Estimates, from a fitted model

# ML-estimated volume per atom [Å³]; ML-estimated Debye θ [kelvins]; ML-estimated bulk modulus B [GPa]; ML-estimated shear modulus [GPa]; ML-estimated formation enthalpy [eV/atom]
MgS₆W₃ | 18.00 325 102 52 -0.9
NaLa₂P₂O | 22.4 290 63 34.4 -2.0
Na₃GaO₃ | 13.70 424 60 27.8 -2.0
SrGaSnIO₃ | 20.5 242 42.7 23.5 -2.1
Ba₂Zn₇Cu₃S₁₄ | 20.6 292 57 27.4 -1.0
AgSbS | 25.5 162 44.2 12.2 -0.15
Cs₂H₁₆Pb₃Ti₄I₈O₄ | 21.5 139 14.4 7.9 -0.8
LiFeHBrO5 | 11.67 353 46.2 22.8 -1.0
Zr₀.₀₄Ce₀.₉₆S₃ | 22.1 276 57 27.6 -1.6
TeH₄Cl₂O₄ (P2₁/c, no. 14) | 14.10 219 13.9 8.1 -0.9
Cu₂H₅C₂MoBr₅O₅ | 16.61 185 14.9 7.8 -0.8
Ba₅TaZnFeO₁₀ | 15.66 333 108 48.0 -2.9
Ni2As3H6C2NO11 | 10.79 372 41.7 21.5 -1.1
CuPd₇ | 14.46 288 184 51 -0.05
CrSb₂H₂F₁₄ | 13.57 245 15.6 11.8 -2.3
NiMoH₂SeO₇ (P1̄, no. 2) | 11.33 358 49.4 27.7 -1.3
SrCuNi(NO4)2 | 12.41 342 48.9 24.8 -1.2
B₆Co₁₂Er | 9.92 522 227 103 -0.33
BaPr2PtO5 | 15.24 322 134 55 -2.9
Cs₄Sc₉Te₉ (P2₁/c, no. 14) | 31.5 193 33.5 19.4 -1.2
Ba₇Nb₆O₂₁ | 14.20 397 119 61 -3.2
La5Pd2Se12 | 25.1 235 65 28.9 -1.6
Ho₂CN₂O₂ | 13.83 311 131 33.3 -2.4
LaMgZn₂ | 22.4 270 54 28.1 -0.34